Machine-learning estimates for possibly hypothetical materials:

Task: estimate the ML-r²SCAN result for Sr2AlO3Br [P4/nmm, tetragonal].
Answer: estimated band gap 4.3 eV

Q: What does ML-r²SCAN give for Ru2ZnGe [Fm-3m]?
A: The estimated band gap is 0.0 eV.

Task: estimate the ML-r2SCAN+rVV10 result for MgCdBe3Se5 [Cc, monoclinic].
Answer: estimated band gap 3.1 eV

Q: What does ML-r²SCAN give for Ti5Ta2Nb2 [P-1, triclinic]?
A: The estimated band gap is 0.0 eV.

Task: estimate the ML-r²SCAN result for BaMg3Ni [Pm-3m].
Answer: estimated band gap 0.0 eV

Q: What does ML-r2SCAN+rVV10 give for Ge5H8N6OS2 [P-1, triclinic]?
A: The estimated band gap is 2.9 eV.

Q: What does ML-r²SCAN give for Re4OsC [R-3m, rhombohedral]?
A: The estimated band gap is 0.0 eV.

Task: estimate the ML-r2SCANh result for Sc11In20RhO48 [C2, monoclinic].
Answer: estimated band gap 2.7 eV

Task: estimate the ML-r2SCAN+rVV10 result for K5Mg3Ge3Br17 [P-1, triclinic].
Answer: estimated band gap 3.0 eV

Task: estimate the ML-r²SCAN result for V3W3Ge2 [R32].
Answer: estimated band gap 0.0 eV

Task: estimate the ML-r²SCAN result for Ba3In8SnAs3Pd [I4/mmm, tetragonal].
Answer: estimated band gap 0.0 eV

Task: estimate the ML-r²SCAN result for Rb6Ni3As2Se14 [P422, tetragonal].
Answer: estimated band gap 0.9 eV